Surrogate-model predictions

| formula | space group | system | theory | remark | result |
|---|---|---|---|---|---|
| bixbyite indium oxide | - | Mo–C defect pair (Mo<sub>In</sub>–C<sub>i</sub>) | ML-HSE | shallow levels aren't counted | (3+/2+) defect level below the bottom of the conduction band 0.99 eV |
| cubic diamond (carbon) | - | B–H defect pair (B<sub>C</sub>–H<sub>i</sub>) | estimated HSE | shallow levels aren't counted | (0/-) defect level below the bottom of the conduction band 1.48 eV |
| ordered Hf<sub>0.5</sub>Zr<sub>0.5</sub>O<sub>2</sub> | Pc, no. 7 | Be–Ta defect pair (Be<sub>Hf</sub>–Ta<sub>Zr</sub>), long-range-ordered alloy | estimated HSE | shallow levels aren't counted | (3-/5-) defect level below the bottom of the conduction band 0.11 eV |
| rhombohedral lanthanum aluminate | - | Y–N defect pair (Y<sub>Al</sub>–N<sub>i</sub>) | surrogate HSE | shallow levels aren't counted | (2+/+) defect level below the bottom of the conduction band 3.91 eV |
| cubic scandium oxide | - | Ge–N defect pair (Ge<sub>Sc</sub>–N<sub>i</sub>) | ML-HSE | shallow levels aren't counted | (0/-) defect level below the bottom of the conduction band 1.82 eV |
| hexagonal lanthanum oxide | P-3m1, no. 164 | P–Sr defect pair (P<sub>O</sub>–Sr<sub>La</sub>) | ML-predicted HSE | shallow levels aren't counted | (2+/0) defect level below the bottom of the conduction band 2.71 eV |
| 4H-SiC | P63mc | Ti on C's site next to interstitial F | estimated HSE | shallow levels aren't counted | (+/0) defect level below the bottom of the conduction band 1.95 eV |
| InGaZnO4 | P2/m | Se on O's site next to interstitial N, an ordered alloy | ML-predicted HSE | shallow levels aren't counted | (+/0) defect level below the bottom of the conduction band 1.1 eV |